Estimates for ideal, clean interfaces

Calculations on CuInSe2 (101) covered by Ge (100) with ML-estimated r2SCAN+rVV10 yield a W_sep of 1.1 J m-2.
With ML-estimated r2SCAN+rVV10, we obtain for P63/mmc PdTe(10-10) on Pnma SrGd2O4(001) (remark: this method failed a lab check: work of separation) a W_sep of 0.6 J m-2.
With ML-estimated r2SCAN+rVV10, we obtain for TiCoSb (110) covered by Cr3C2 (101) (remark: this method failed a lab check: work of separation) a W_sep of 3.3 J m-2.
With ML-estimated r2SCAN+rVV10, we obtain for Ta (111) covered by Ni2B (101) a W_sep of 5.1 J m-2.
Calculations on P4/mmm CuAu(110) on Fm-3m RbCl(100) with ML-estimated r2SCAN+rVV10 (remark: this method failed a lab check: work of separation) yield a W_sep of 0.4 J m-2.
Calculations on Im-3m W(100) on Pnma CuSbS2(001) with ML-estimated r2SCAN+rVV10 (remark: this method failed a lab check: work of separation) yield a W_sep of 3.1 J m-2.
With ML-estimated r2SCAN+rVV10, we obtain for Ta4AlC3 (0001) covered by Ru2Si (010) a W_sep of 5.4 J m-2.
With ML-estimated r2SCAN+rVV10, we obtain for Pnma MoGe2(100) on P-6m2 ZrTe(10-10) a W_sep of 0.7 J m-2.
With ML-estimated r2SCAN+rVV10, we obtain for TmIn3 (111) covered by Sm (0001) a W_sep of 2.2 J m-2.
Calculations on CuBSe2 (101) covered by Pd7Se2 (001) with ML-estimated r2SCAN+rVV10 (remark: this method failed a lab check: work of separation) yield a W_sep of 1.6 J m-2.
Calculations on Na2PtO2 (011) covered by Ru (10-11) with ML-estimated r2SCAN+rVV10 (remark: this method failed a lab check: work of separation) yield a W_sep of 0.9 J m-2.
With ML-estimated r2SCAN+rVV10, we obtain for F-43m AlAs(110) on P-4m2 Ga2AsP(100) [zincblende (110)] a W_sep of 2 J m-2.
With ML-estimated r2SCAN+rVV10, we obtain for trigonal La2O3 (0001) covered by WB2 (0001) (remark: this method failed a lab check: work of separation) a W_sep of 1.8 J m-2.
Calculations on Nb3Sn (110) covered by Ir2Si (100) with ML-estimated r2SCAN+rVV10 yield a W_sep of 5.6 J m-2.
With ML-estimated r2SCAN+rVV10, we obtain for CaO2H2 (0001) covered by Ta2GaC (0001) (remark: this method failed a lab check: work of separation) a W_sep of 0.6 J m-2.
Calculations on Fd-3m MgCu2(110) on Pm-3m YPt3(100) with ML-estimated r2SCAN+rVV10 yield a W_sep of 3.8 J m-2.
Calculations on Zr (0001) bonded to N-terminated Ta2N (0001) with ML-estimated r2SCAN+rVV10 (remark: this method has passed no lab check, and failed one on pairs that react) yield a W_sep of 4.6 J m-2.
With ML-estimated r2SCAN+rVV10, we obtain for P6/mmm YGa2(10-11) on P4/mmm TiAl(101) a W_sep of 2.6 J m-2.
Calculations on CaMg2Sb2 (10-11) covered by TaNi3 (010) with ML-estimated r2SCAN+rVV10 (remark: this method failed a lab check: work of separation) yield a W_sep of 2.3 J m-2.
With ML-estimated r2SCAN+rVV10, we obtain for Mo3Te4 (10-11) covered by Ti3InN (111) a W_sep of 1.9 J m-2.
Calculations on P63/mmc Li3P(10-10) on Cmcm AgCuS(010) with ML-estimated r2SCAN+rVV10 yield a W_sep of 0.6 J m-2.
With ML-estimated r2SCAN+rVV10, we obtain for Pnnm RuSb2(101) on Fm-3m CaO(100) a W_sep of 0.7 J m-2.
With ML-estimated r2SCAN+rVV10, we obtain for Fd-3m NdMg2(100) on F-43m TiNiSn(110) (remark: this method failed a lab check: work of separation) a W_sep of 2.6 J m-2.
Calculations on Li (111) covered by fcc Co (110) with ML-estimated r2SCAN+rVV10 yield a W_sep of 2.5 J m-2.